In0.4375Ga0.5625Sb/Al0.0625Ga0.9375Sb on GaSb(001) by ML-HSE06 with spin–orbit coupling (remark: this method failed a lab check) => electron barrier from the first layer into the second 0.13 eV
Sc2W (Pnma), (100) surface by ML-DFT-r2SCAN => surface energy 1.53 J/m²
amorphous 57.3SiO2·25.7GeO2·10.5B2O3·6.4Nb2O5 by ML-r²SCAN+rVV10 (remark: a learned potential made the glass) => density 2.71 g/cm³
orthorhombic MgNi2S4 (Cmcm) by ML-r²SCAN+U => shear modulus 37.8 GPa
orthorhombic Zr3AlN(010) on rhombohedral NaScO2(10-14) by ML-r²SCAN+rVV10 (remark: this method failed a lab check) => work of separation 1.38 J/m²
rhombohedral LiCuAl7O14H5 (R3m) by ML-r²SCAN and r²SCAN+rVV10 => electronic permittivity 3.26
hexagonal Sc6AgTe2 (P-62m) by ML-DFT-r2SCAN (remark: without LO-TO splitting) => top optical phonon 246 cm⁻¹
monoclinic CsLuP2O7 (P21/c), (10-1) surface by ML-DFT-r2SCAN => ionization potential 6.31 eV
Nb/diamond(111) contact by ML-DFT-r2SCAN => interface energy 2.57 J/m²
Fm-3m ScN(100) on Fm-3m K2Pt(111) by ML-r²SCAN+rVV10 with HSE06 band edges => valence offset (film less substrate) 0.70 eV
R-3 CaSnO3(10-14) on Pmn21 Te2SO7(010) by ML-r²SCAN+rVV10 (remark: this method failed a lab check) => work of separation 0.37 J/m²
orthorhombic Ca26ScAl3Ga6Au (Amm2) by ML-DFT-r2SCAN => plasma frequency 1.42 eV